# Properties predicted by machine learning for known or invented materials (not first-principles results)

ML-DFT-r2SCAN run on Au3Cu/InP(110) Schottky contact finished: interfacial energy per unit area (γ_int) = 0.5 J m-2
ML-r2SCAN+rVV10 with HSE06 band edges run on ZnCd3Se4 in P-43m, No. 215, Li on the Zn site (Li_Zn) (remark: further charges may be stable) finished: acceptor level (0/-) above E_v = 0.1 eV